{"formula": "Mg2NF(001) (I41/amd)/Nb2O5(100) (C2/c) heterojunction", "xc": "ML-r²SCAN+rVV10 with HSE06 band edges", "valence band offset Ev(film) − Ev(substrate) [eV]": 1.9}
{"formula": "CaMg2N2", "sg": "I4/mmm", "case": "(110) slab", "xc": "ML-r²SCAN", "VBM depth below vacuum [eV]": 3.5}
{"formula": "O32RuSn7W8", "sg": "Pc", "xc": "ML-r²SCAN", "incompressibility [GPa]": 64}
{"formula": "amorphous Si62Zr20Sc18 oxynitride with 38% N", "xc": "ML-HSE", "remark": "a learned potential made the glass", "predicted electronic gap counting tail states [eV]": 3.8}
{"formula": "CaO12Sr3Ti4", "sg": "Pm", "xc": "ML-r²SCAN", "incompressibility [GPa]": 167}
{"formula": "amorphous Ga9Sb38Se41S12 (at.%)", "xc": "ML-r²SCAN with HSE06's shift", "remark": "a learned potential made the glass; this method failed a lab check", "predicted E_Tauc [eV]": 1.1}
{"formula": "AlIrLa4", "sg": "F-43m", "case": "neutral vacant Ir site (VIr), in the iridium-rich limit", "xc": "ML-r²SCAN", "formation energy E_f [eV]": 2.6}
{"formula": "F8Pb2SnSr", "sg": "I4/mcm", "case": "(112) slab, from the bulk band edges", "xc": "ML-r²SCAN", "VBM depth below vacuum [eV]": 6.3}
{"formula": "N3Na2Re", "sg": "Cmc21", "case": "neutral vacant N site (VN), in the nitrogen-rich limit", "xc": "ML-r²SCAN", "formation energy E_f [eV]": 2.1}
{"formula": "Bi(0001) on KCl(110) (rock salt structure)", "xc": "ML-r²SCAN+rVV10 with HSE06 band edges", "n-type SBH [eV]": 3.2}
{"formula": "Ni3SSe3V", "sg": "C2/m", "xc": "ML-r²SCAN", "ΔHf [eV atom⁻¹]": -0.5}
{"formula": "GaP0.375Sb0.625/Al0.8125Ga0.1875As, coherently strained to (001)-oriented InP", "xc": "ML-HSE06 with spin–orbit coupling", "remark": "this method failed a lab check", "valence band offset Ev(first layer) − Ev(second layer) [eV]": 0.7}
{"formula": "Ge3I8Mn", "sg": "R-3m", "xc": "ML-r²SCAN+U+rVV10", "ΔHf [eV atom⁻¹]": -0.4}
{"formula": "CLu2O5", "sg": "C2/c", "xc": "ML-r²SCAN", "G-modulus [GPa]": 66}
{"formula": "Zn0.75Mg0.25Se/Si0.46875Ge0.53125, coherently strained to (110)-oriented Ge0.875Sn0.125", "xc": "ML-HSE06 with spin–orbit coupling", "remark": "this method failed a lab check", "valence band offset Ev(first layer) − Ev(second layer) [eV]": -1.5}
{"formula": "PbBi6Se10", "sg": "R-3m", "case": "(0001) surface", "xc": "ML-r²SCAN+rVV10", "VBM depth below vacuum [eV]": 6.1}
{"formula": "BaMnGa2O5", "sg": "C2/m", "case": "(11-3) surface, from the bulk band edges", "xc": "ML-r²SCAN+U", "VBM depth below vacuum [eV]": 4.8}
{"formula": "R-3m Bi(01-12) on Pnma SrTa2O6(100)", "xc": "ML-r²SCAN+rVV10 with HSE06 band edges", "remark": "this method failed a lab check", "n-type SBH [eV]": 0.6}
{"formula": "Cu7Zn", "sg": "Fm-3m", "case": "Cu_Zn–Zn_Cu double antisite, charge: 0", "xc": "ML-r²SCAN", "site-exchange energy for two neighboring atoms [eV]": 0.0}
{"formula": "Cs2Gd2STe3", "sg": "P3m1", "xc": "ML-r²SCAN+rVV10", "effective hole mass [mₑ]": 0.7}
{"formula": "Ba2O6SbY", "sg": "Fm-3m", "xc": "ML-r²SCAN", "predicted E_gap [eV]": 4.8}
{"formula": "TiV6Cr4AuC6", "sg": "I4mm", "xc": "ML-r²SCAN", "G-modulus [GPa]": 130}
{"formula": "Ba2S8Zr3", "sg": "P-3", "case": "at 300 kelvin", "xc": "ML-r²SCAN+rVV10", "κ_lat without phonon-isotope scattering [W/(m K)]": 2.0}
{"formula": "TaZn", "sg": "Fd-3m", "case": "vacancy-mediated Ta self-diffusion, path: the easiest", "xc": "ML-r²SCAN on a learned potential's paths", "Em [eV]": 1.4}